# Output of a DFT surrogate for materials that may not exist (not simulated directly)

With ML-HSE06 on a learned potential's paths, we obtain for Ca hopping between interstitial positions in HgCa7Te8 (F-43m, cubic) (ion charge: 2, path: the easiest) a diffusion energy barrier of 0.73 eV.
Calculations on vacancy-mediated Ca self-diffusion in anti-Ruddlesden–Popper Ca4Bi2O (ion charge: 2, path: the easiest) with ML-HSE06 on a learned potential's paths yield a diffusion energy barrier of 0.91 eV.
With ML-r2SCAN on a learned potential's paths, we obtain for vacancy-mediated Cu self-diffusion in Cu3As (Pm-3m, cubic) (ion charge: 1, path: the easiest) a diffusion energy barrier of 0.44 eV.
With ML-r2SCAN on a learned potential's paths, we obtain for Y hopping between interstitial positions in YRh16Pt7 (Cm, monoclinic) (path: the easiest) a diffusion energy barrier of 1.46 eV.